# Neural-network predictions for real and hypothetical materials (not simulated directly)

| formula | space group | case | theory | remark | result |
|---|---|---|---|---|---|
| amorphous Sn63In22Al15 oxide | - | - | ML-r2SCAN with HSE06's shift | a learned potential made the glass; this method failed a lab check | predicted band gap energy by the Tauc method 2.40 eV |
| Zn5O8 | C2/m | (111) surface, from the bulk band edges | ML-hybrid DFT (HSE06) | - | ionisation energy 6.22 eV |